Estimated by a model fitted to DFT

* body-centered tetragonal In(110) on a hexagonal BaNiO3(10-10) substrate: ML-r2SCAN+rVV10 (remark: this method failed a lab check: work of separation) ideal work of separation 0.9 J/m²
* cubic CsF(100) on a half-Heusler YPtSb(100) substrate: ML-r2SCAN+rVV10 ideal work of separation 0.6 J/m²